NSiTaZr$_{4}$ in R$\bar{3}$m, no. 166
functional: ML-DFT (r2SCAN)
free-carrier plasma frequency: 2.92 eV

LiHg2PtO6 in P21/c
functional: ML-DFT (r2SCAN)
free-carrier plasma frequency: 1.20 eV